ML-r2SCAN predicts that Sc2InB6 [Pbam] has a predicted band gap of 0.00 eV.